Machine-learning estimates, not calculations

compound & theory & remark & work of separation [J/m²] \\
\hline
P2_1/c MoO2(100)/P2_1 Te2O5(10-1) interface & ML-estimated r2SCAN+rVV10 & this method failed a lab check: work of separation & 2.58 \\
P6_3/mmc MoSe2(0001)/P4/nmm TmOI(001) interface & ML-estimated r2SCAN+rVV10 & - & 0.26 \\
Cmcm Hf3AlN(021)/I4/mcm TiSb2(101) interface & ML-estimated r2SCAN+rVV10 & - & 2.76 \\
Fm-3m Al(110) on C2/m AlNbO4(001) & ML-estimated r2SCAN+rVV10 & this method failed a lab check: work of separation & 0.68 \\
P4/mmm TaRu(110)/P4_2/mnm ZnSb2O6(100) interface & ML-estimated r2SCAN+rVV10 & this method failed a lab check: work of separation & 3.96 \\
Zr(0001)/HfC(110) (rock salt type) interface & ML-estimated r2SCAN+rVV10 & this method has passed no lab check, and failed one on pairs that react & 4.78 \\
Cmcm Pd3Te2(021)/Cmmm BiTi8O7(010) interface & ML-estimated r2SCAN+rVV10 & - & 1.85 \\
Pm-3m TaIr3(110)/P2_1/c LaTaO4(001) interface & ML-estimated r2SCAN+rVV10 & this method failed a lab check: work of separation & 2.21 \\
F-43m InP(100)/P-4m2 InGaAs2(001) [zincblende (100)] interface & ML-estimated r2SCAN+rVV10 & - & 1.78 \\
Pm-3m LaMg(110)/Cmce CoGe2(110) interface & ML-estimated r2SCAN+rVV10 & - & 2.73 \\
P63/mmc Pm(0001) on I41/amd SrCu2O2(101) & ML-estimated r2SCAN+rVV10 & this method failed a lab check: work of separation & 1.8 \\
P6_3/mmc ZrNi3(0001)/P-3m1 Ag2BaS2(0001) interface & ML-estimated r2SCAN+rVV10 & this method failed a lab check: work of separation & 1.91 \\
I4/mmm In(101) on P-3m1 SiTe2(10-10) & ML-estimated r2SCAN+rVV10 & - & 0.7 \\
P2_1/c MoO2(10-1)/Cmcm Ta3N5(001) interface & ML-estimated r2SCAN+rVV10 & this method failed a lab check: work of separation & 1.34 \\
I4/mmm MoSi2(101)/P6/mmm NdGa2(10-11) interface & ML-estimated r2SCAN+rVV10 & - & 2.51 \\
P2_1/c MoO2(10-1)/P-3m1 CaCd2Sb2(10-11) interface & ML-estimated r2SCAN+rVV10 & this method failed a lab check: work of separation & 0.81 \\
Pm-3m BaSnO3(100)/Ibam SiSe2(010) interface & ML-estimated r2SCAN+rVV10 & - & 0.37 \\
Fm-3m NdS(100)/I4/m Ti4O5(100) interface & ML-estimated r2SCAN+rVV10 & - & 1.69 \\
I4_1/amd Zr9S2(101)/P4mm BaTiO3(210) interface & ML-estimated r2SCAN+rVV10 & this method failed a lab check: work of separation & 2.53 \\
Ibam SiS2(010) on Pca21 Bi2MoO6(110) & ML-estimated r2SCAN+rVV10 & - & 0.24 \\
F-43m GaSb(100) on F-43m InP(100) & ML-estimated r2SCAN+rVV10 & - & 2.53 \\
I4/mmm KAgO(110) on Pnma GeS(001) & ML-estimated r2SCAN+rVV10 & - & 0.36 \\
R-3m NaInS2(10-14)/Fd-3m Si(110) interface & ML-estimated r2SCAN+rVV10 & - & 1.07 \\
Fm-3m LaH2(111) on P-3m1 AgScSe2(10-10) & ML-estimated r2SCAN+rVV10 & this method failed a lab check: work of separation & 1.67 \\